Estimates, from a fitted model

Columns: ML-estimated coefficient of linear thermal expansion [ppm/K]; ML-estimated formation enthalpy [eV/atom]; ML-estimated Debye temperature Θ_D [K]; ML-estimated shear modulus [GPa]; ML-estimated mean atomic volume [Å³]
CuGe is 16, 0.00, 330, 46, 15.1
Na₀.₉₈Fe₀.₅₈Co₀.₄₂O₂ is 9, -1.74, 549, 72, 10.4
Ga₆O is 13, -0.45, 300, 38, 19.2
KLu₄V₄B₃O₁₂ is 10, -2.83, 463, 90, 11.3
NbRhS4 is 11, -0.85, 295, 32, 18.4
rhombohedral LuGaO₃ (space group R-3c, rhombohedral) is 8, -3.09, 475, 90, 11.0
Ti₃Si₀.₇₈Ge₀.₂₂C₂ is 9, -0.90, 763, 140, 12.0
TaSiPSe₇ is 16, -0.46, 167, 11, 27
GaAs₀.₉₉V₀.₀₁O₄ is 9, -1.80, 332, 23, 13.6
LaAl₁₃ is 17, -0.16, 439, 41, 18.5
Pd3S7 is 3.8, -0.25, 252, 24, 19.3
Nb₂CoSi is 8, -0.54, 428, 110, 14.7
Fe₁.₆Mn₀.₄N₀.₆₅C₀.₂₇ is 14, -0.12, 456, 80, 10.0
CrBi is 13, 0.04, 204, 30, 22
Li₀.₃₅Ti₀.₀₂Co₀.₉₈O₂ is 14, -1.41, 459, 48, 10.1
Nd₆Ta₂Te₃P₆O₃₂ is 9, -2.91, 369, 42, 14.0
CdAgP₀.₉₈As₀.₀₂ is 17, -0.11, 233, 30, 19.4
SmPrCr₂O₆ is 9, -3.15, 522, 100, 11.5
Co₀.₄₃Mn₀.₅₇O is 12, -1.70, 466, 57, 10.5
P₂SB is 10, -0.39, 430, 36, 16.2
Cu₃Ni₃Cr₃Pd is 13, -0.03, 372, 66, 12.4
Co₀.₇₁Zn₀.₂₉O is 12, -1.43, 482, 61, 10.0
Br₃Sm₂ is 25, -1.91, 172, 13, 32
Al₄Ni₂WSe₉S is 10, -0.79, 221, 21, 22